Estimated by a model fitted to DFT

surrogate HSE06 predicts that Ta on Ge's site next to interstitial Fe in α-quartz GeO2 (P3121) (remark: shallow levels aren't counted) has a (3+/2+) level's depth below the conduction band minimum of 3.94 eV. ML-predicted HSE06 gives a pair made of Li on the Ga site and Nb on the Ga site in zinc-blende gallium arsenide (remark: shallow levels aren't counted) a (0/−) level's depth below the conduction band minimum of 0.41 eV. ML-predicted HSE06 predicts that a pair made of Al on the B site and F on the N site in h-boron nitride (P63/mmc, hexagonal) (remark: shallow levels aren't counted) has a (+/0) level's depth below the conduction band minimum of 2.96 eV. ML-HSE06 gives a pair made of Be on the Zr site and Sc on the Zr site in monoclinic zirconia (P21/c, monoclinic) (remark: shallow levels aren't counted) a (+/0) level's depth below the conduction band minimum of 4.49 eV.